Surrogate-model predictions

Crystal  Method  Remark  Work of separation [J/m^2]
Y2Si2O7(110) on an YOF(01-12) substrate  ML-r²SCAN+rVV10  -  1.6
Fm-3m CeO2(110) on Pm-3m KMgF3(110)  ML-r²SCAN+rVV10  -  0.9
Sb2Te2Se(0001) on a KrF2(101) substrate  ML-r²SCAN+rVV10  -  0.3
IrGe(101) on a LuS(100) substrate  ML-r²SCAN+rVV10  -  2.3
Hf(0001)–Si-ended Ti3SiC2(0001) interface  ML-r²SCAN+rVV10  this method has passed no lab check, and failed one on pairs that react  4.4
NiSb2(010) on a NiSi(011) substrate  ML-r²SCAN+rVV10  -  2.1
Pt(100) on a TbZn(110) substrate  ML-r²SCAN+rVV10  -  4.8
Ir(110) on a Pd2B(110) substrate  ML-r²SCAN+rVV10  -  3.8